Machine-learning estimates, not calculations

baddeleyite-type HfO2, tin on the hafnium site next to a Hf_i interstitial by ML-HSE06 => defect-pair binding energy for Sn_Hf(-2) + Hf_i(+1) → Sn_Hf–Hf_i(-1) 1.71 eV